Surrogate-model predictions

* cubic Ca (111)/hexagonal Tl (0001): ML-r2SCAN+rVV10 work of separation 1.33 J/m²
* cubic Nb₃Ge (100)/rhombohedral BiAlO₃ (112̄0): ML-r2SCAN+rVV10 (remark: this method failed a lab check: work of separation) work of separation 3.34 J/m²
* tetragonal Cr₅B₃ (001)/tetragonal Gd₂BiO₂ (001): ML-r2SCAN+rVV10 work of separation 3.83 J/m²
* C2/m TaSb2(001) on Fm-3m Pb(111): ML-r2SCAN+rVV10 work of separation 1.66 J/m²
* cubic ScB₁₂ (110)/cubic CoSb₃ (110): ML-r2SCAN+rVV10 (remark: this method failed a lab check: work of separation) work of separation 2.49 J/m²
* hexagonal ZrTe (101̄0)/tetragonal Cu₂CdSnTe₄ (101): ML-r2SCAN+rVV10 (remark: this method failed a lab check: work of separation) work of separation 0.33 J/m²
* cubic C (100)/cubic CaS (100): ML-r2SCAN+rVV10 work of separation 1.24 J/m²
* hexagonal NbB₂ (101̄1)/trigonal BaMg₂P₂ (0001): ML-r2SCAN+rVV10 (remark: this method failed a lab check: work of separation) work of separation 1.31 J/m²
* cubic Rh₂P (100)/cubic GaAs (100): ML-r2SCAN+rVV10 (remark: this method failed a lab check: work of separation) work of separation 3.69 J/m²
* Pm-3m Cu3Au(100) on P6/mmm LaGa2(0001): ML-r2SCAN+rVV10 work of separation 2.85 J/m²
* Fm-3m ScSb(100) on Pm-3m BaSnO3(100): ML-r2SCAN+rVV10 (remark: this method failed a lab check: work of separation) work of separation 1.61 J/m²
* Cmcm NiB(111) on P4/mmm CoPt(100): ML-r2SCAN+rVV10 work of separation 4.6 J/m²
* orthorhombic Y₃Ge₄ (001)/cubic Ag (111): ML-r2SCAN+rVV10 work of separation 1.7 J/m²
* tetragonal TiAl (101)/cubic ScPdSb (110): ML-r2SCAN+rVV10 (remark: this method failed a lab check: work of separation) work of separation 2.5 J/m²
* monoclinic CoGe (001)/orthorhombic MgTi₂O₅ (023): ML-r2SCAN+rVV10 (remark: this method failed a lab check: work of separation) work of separation 1.48 J/m²
* cubic CdTe (110)/orthorhombic YF₃ (111): ML-r2SCAN+rVV10 work of separation 0.47 J/m²
* Pm-3m FeNi3(111) on Im-3m Na(110): ML-r2SCAN+rVV10 work of separation 1.58 J/m²
* orthorhombic CoGe₂ (110)/trigonal Ta₂C (011̄1): ML-r2SCAN+rVV10 work of separation 3.61 J/m²
* R-3 Pd20Te7(01-12) on C2/m CuAl(001): ML-r2SCAN+rVV10 work of separation 3.09 J/m²
* hexagonal AlB₂ (0001)/hexagonal Mg (0001): ML-r2SCAN+rVV10 work of separation 2.44 J/m²
* tetragonal TaTe₄ (110)/hexagonal MoTe₂ (0001): ML-r2SCAN+rVV10 (remark: this method failed a lab check: work of separation) work of separation 0.22 J/m²
* cubic Ho₂O₃ (110)/rhombohedral PrAlO₃ (112̄0): ML-r2SCAN+rVV10 work of separation 2.14 J/m²
* TiSi₂ (001) [Fddd]/cubic Nb (111): ML-r2SCAN+rVV10 work of separation 4.21 J/m²
* P63/mmc NiAs(10-11) on P21/m TaSe3(10-1): ML-r2SCAN+rVV10 work of separation 0.7 J/m²